Estimates for ideal, clean interfaces

With ML-r2SCAN+rVV10, we obtain for a film of TmN(100) on Ta2O5(110) a work of separation of 1.3 J/m².
With ML-r2SCAN+rVV10, we obtain for Pm-3m BaZrO3(100) on P42/mnm SnO2(110) a work of separation of 1.6 J/m².
With ML-r2SCAN+rVV10, we obtain for a film of PaAs2(001) on AlSb(100) (remark: this method failed a lab check: work of separation) a work of separation of 0.8 J/m².
Calculations on a film of ZrNi3(0001) on CaSb2O6(11-20) with ML-r2SCAN+rVV10 (remark: this method failed a lab check: work of separation) yield a work of separation of 3.2 J/m².
Calculations on P63/mmc Mg(0001) on Pm-3m TmAu(111) with ML-r2SCAN+rVV10 yield a work of separation of 1.8 J/m².
With ML-r2SCAN+rVV10, we obtain for a Ga(010)/PtCoO2(11−20) (delafossite type) stack (remark: this method has passed no lab check, and failed one on pairs that react) a work of separation of 2.5 J/m².
Calculations on a film of NbP(001) on WN(10-10) with ML-r2SCAN+rVV10 yield a work of separation of 4 J/m².
With ML-r2SCAN+rVV10, we obtain for a film of ZrIr3(111) on Pt2Ge(11-21) a work of separation of 4 J/m².